Every entry in this file is a machine-learned estimate of what the listed functional would return, not a calculated or measured result. Some random noise has been added.

In the ML-hybrid DFT (HSE06) description of the Pd(Ga)–In(Ga) pair in GaP, the complex binding energy (positive means attraction) for neutral defects is about 0.5 eV.
Next is Ga on Zr's site next to interstitial Pd in monoclinic ZrO2 (P21/c), where ML-hybrid DFT (HSE06) puts the binding energy for neutral defects (energy released on pairing) at 4.4 eV.
ML-hybrid DFT (HSE06) association energy for neutral defects (positive = bound) for Zn_{i}–Sb_{N} in hexagonal boron nitride: 1.3 eV.
This section concerns the oxygen–copper complex (O(i)–Cu(Zn)) in ZnO, whose association energy (positive = bound) for neutral defects in ML-hybrid DFT (HSE06) is about 0.7 eV.
The value we adopt for the ML-hybrid DFT (HSE06) binding energy for neutral defects (energy cost of separating the pair) of the Na–Bi complex (Na<sub>i</sub>–Bi<sub>Ge</sub>) in rutile germania (P4<sub>2</sub>/mnm) is about 0.2 eV.
ML-hybrid DFT (HSE06) association energy for neutral pair from neutral constituents (positive = bound) for the Zn interstitial neighboring Cr on the Al site in B3 aluminum arsenide: 1.5 eV.
With exchange and correlation described by ML-hybrid DFT (HSE06), the E_b (neutral pair from neutral constituents, > 0 is attractive) for a complex of Sb incorporated on the O sublattice and vanadium incorporated on the Al sublattice in alpha-Al2O3 (R-3c, no. 167) is 4.9 eV.
